Estimates for ideal, clean interfaces

I-42d SiO2(001) on I-4 ZnGa2Se4(100) by surrogate r2SCAN+rVV10 => W_sep 1.02 J m⁻²
cubic V3Si(100)/cubic Co2MnSi(110) interface by surrogate r2SCAN+rVV10 => W_sep 4.13 J m⁻²
tetragonal Ta2Se(001)/orthorhombic CrSBr(001) interface by surrogate r2SCAN+rVV10 (remark: this method failed a lab check: work of separation) => W_sep 0.29 J m⁻²
Sr-ended SrZrO3(101)–Cd(0001) interface by surrogate r2SCAN+rVV10 (remark: this method failed a lab check: a work of adhesion's change between two substrates) => W_sep 0.67 J m⁻²
baddeleyite-structured ZrO2(−111)–Os(0001) interface by surrogate r2SCAN+rVV10 (remark: this method failed a lab check: a work of adhesion's change between two substrates) => W_sep 1.56 J m⁻²
Pnma YScO3(100) on Cmce BaSiN2(010) by surrogate r2SCAN+rVV10 => W_sep 0.64 J m⁻²
P63/mmc ScTe(10-11) on Fm-3m Pd(111) by surrogate r2SCAN+rVV10 => W_sep 3.68 J m⁻²
tetragonal MoSi2(110)/cubic SrF2(110) interface by surrogate r2SCAN+rVV10 (remark: this method failed a lab check: work of separation) => W_sep 0.7 J m⁻²
FeB-type TiB(001)/orthorhombic CaNb2O4(100) interface by surrogate r2SCAN+rVV10 (remark: this method failed a lab check: work of separation) => W_sep 2.72 J m⁻²
rhombohedral AlF3(0001)/rutile-type CoF2(100) interface by surrogate r2SCAN+rVV10 => W_sep 0.93 J m⁻²
tetragonal HfH2(101)/TaN(10-10) (P-6m2) interface by surrogate r2SCAN+rVV10 => W_sep 3.04 J m⁻²
cubic Co2MnGa(100)/tetragonal BaTe3(001) interface by surrogate r2SCAN+rVV10 (remark: this method failed a lab check: work of separation) => W_sep 2.27 J m⁻²
rutile-structured TiO2(101)–Ce(111) interface by surrogate r2SCAN+rVV10 (remark: this method failed a lab check: a work of adhesion's change between two substrates) => W_sep 2.79 J m⁻²
tetragonal GeO2(101)/rhombohedral SmSI(0001) interface by surrogate r2SCAN+rVV10 => W_sep 0.19 J m⁻²
P42/mnm V8N(100) on Pm-3m TiRe(100) by surrogate r2SCAN+rVV10 => W_sep 6.29 J m⁻²
B1 MgO(100)/CrVO4-type InVO4(011) interface by surrogate r2SCAN+rVV10 => W_sep 0.63 J m⁻²